Estimated by a model fitted to DFT

Calculations on a film of hafnium diselenide (0001) [P-3m1] on Na<sub>4</sub>OI<sub>2</sub> (001) [I4/mmm] with surrogate r2SCAN+rVV10 yield a work of separation W<sub>sep</sub> of 0.21 J/m2.
With surrogate r2SCAN+rVV10, we obtain for a film of thorium silicate (110) [I4<sub>1</sub>/amd] on distrontium silicide (100) [Pnma] a work of separation W<sub>sep</sub> of 0.91 J/m2.
With surrogate r2SCAN+rVV10, we obtain for a film of Pd<sub>3</sub>Te<sub>2</sub> (010) [Cmcm] on titanium dioxide (112) [I4<sub>1</sub>/amd] (remark: this method failed a lab check: work of separation) a work of separation W<sub>sep</sub> of 0.75 J/m2.
Calculations on Pm-3n W(110) on Pm-3m ScPt3(110) with surrogate r2SCAN+rVV10 yield a work of separation W<sub>sep</sub> of 5.56 J/m2.